ML-r2SCAN with HSE06 band edges predicts that the point defect Pt_{La} in LaCOB [Cm, no. 8] (in the growth regime where the defect forms most readily) (remark: further charges may be stable) has a formation energy with the Fermi level at midgap of 1.8 eV.
ML-r2SCAN with HSE06 band edges gives the point defect In_{Si} in ruthenium sesquisilicide [Pbcn, no. 60] (in the growth regime where the defect forms most readily) (remark: further charges may be stable) a formation energy with the Fermi level at midgap of 1.0 eV.
ML-r2SCAN with HSE06 band edges gives the point defect S_{Se} in silver hexaselenohypodiphosphate [P212121, no. 19] (in the growth regime where the defect forms most readily) (remark: further charges may be stable) a formation energy with the Fermi level at midgap of 0.0 eV.
ML-r2SCAN+rVV10 with HSE06 band edges gives the point defect Tm_{Cs} in TmCsSe2 [R-3m, no. 166] (in the growth regime where the defect forms most readily) (remark: further charges may be stable) a formation energy with the Fermi level at midgap of 0.9 eV.